# ML estimates (not first-principles results)

[an ML model of a dielectric-dependent hybrid+SOC] junction between β-(AlxGa1−x)2O3 (x = 0.75) and β-(AlxIn1−x)2O3 (x = 0.75) on β-Al0.5Ga1.5O3(−201) (remark: this method failed a lab check): conduction band discontinuity ΔEc (positive if higher in β-Al1.5In0.5O3) = -0.30 eV
[an ML model of a dielectric-dependent hybrid+SOC] β-Al1.25In0.25Ga0.5O3/β-Al0.25Ga1.75O3 on β-Al0.5Ga1.5O3(010) (remark: this method failed a lab check): conduction band discontinuity ΔEc (positive if higher in β-Al0.25Ga1.75O3) = -0.49 eV
[an ML model of a dielectric-dependent hybrid+SOC] junction between LaScxY1−xO3 (x = 0.75) and PbZrO3 on PrScO3(001) (remark: this method failed a lab check): conduction band discontinuity ΔEc (positive if higher in PbZrO3) = -2.23 eV
[an ML model of a dielectric-dependent hybrid+SOC] junction between β-AlInxGa1−xO3 (x = 0.5) and β-(AlxIn1−x)2O3 (x = 0.75) on β-Al0.25Ga1.75O3(010) (remark: this method failed a lab check): conduction band discontinuity ΔEc (positive if higher in β-Al1.5In0.5O3) = 0.82 eV
[an ML model of a dielectric-dependent hybrid+SOC] junction between KTaxSb1−xO3 (x = 0.75) and LaAlxIn1−xO3 (x = 0.75) on SrTiO3(001) (remark: this method failed a lab check): conduction band discontinuity ΔEc (positive if higher in LaAl0.75In0.25O3) = 2.45 eV
[an ML model of a dielectric-dependent hybrid+SOC] junction between PbTiO3 and KxNa1−xSbO3 (x = 0.5) on KTa0.75Nb0.25O3(001) (remark: this method failed a lab check): conduction band discontinuity ΔEc (positive if higher in K0.5Na0.5SbO3) = -2.00 eV
[an ML model of a dielectric-dependent hybrid+SOC] CaHfO3/CaSnO3 on PbTiO3(001) (remark: this method failed a lab check): conduction band discontinuity ΔEc (positive if higher in CaSnO3) = -2.13 eV
[an ML model of a dielectric-dependent hybrid+SOC] junction between LaLuO3 and BaxCa1−xZrO3 (x = 0.5) on SrZr0.75Hf0.25O3(001) (remark: this method failed a lab check): conduction band discontinuity ΔEc (positive if higher in Ba0.5Ca0.5ZrO3) = -1.91 eV